Estimated by a model fitted to DFT

surrogate r2SCAN+rVV10 gives tetragonal CoSn2(101)/fluorite-type NiSi2(111) a work of separation W_sep of 1.73 J/m2.
surrogate r2SCAN+rVV10 predicts that rhombohedral Fe2O3(01-12)/α-CdP2(100) has a work of separation W_sep of 0.94 J/m2.
surrogate r2SCAN+rVV10 gives rutile IrO2(100)/cubic Ca3SnO(110) (remark: this method failed a lab check: work of separation) a work of separation W_sep of 2.49 J/m2.
surrogate r2SCAN+rVV10 predicts that tetragonal Hf3Ge2(100)/tetragonal Ba4Sb2O(001) (remark: this method failed a lab check: work of separation) has a work of separation W_sep of 1.65 J/m2.
surrogate r2SCAN+rVV10 predicts that TiSi2(111) (Fddd)/cubic CrN(100) (remark: this method failed a lab check: work of separation) has a work of separation W_sep of 1.44 J/m2.
surrogate r2SCAN+rVV10 gives P6/mmm YSi2(10-11) on P63/mmc ZrNi3(10-10) a work of separation W_sep of 3.48 J/m2.
surrogate r2SCAN+rVV10 predicts that tetragonal Ti5Te4(100)/tetragonal Nb5Ge3(101) has a work of separation W_sep of 1.65 J/m2.
surrogate r2SCAN+rVV10 gives cubic TaIr3(100)/rhombohedral CdCN2(01-12) (remark: this method failed a lab check: work of separation) a work of separation W_sep of 1.82 J/m2.
surrogate r2SCAN+rVV10 predicts that orthorhombic PdF4(010)/trigonal BaSb2O6(11-20) has a work of separation W_sep of 1.53 J/m2.
surrogate r2SCAN+rVV10 gives tetragonal MoSi2(001)/hexagonal Ru(0001) a work of separation W_sep of 4.9 J/m2.
surrogate r2SCAN+rVV10 gives hexagonal Hf(0001)/A15 Nb3Te(111) a work of separation W_sep of 3.68 J/m2.
surrogate r2SCAN+rVV10 gives hexagonal V2AlC(0001)/orthorhombic CrB(010) a work of separation W_sep of 5.99 J/m2.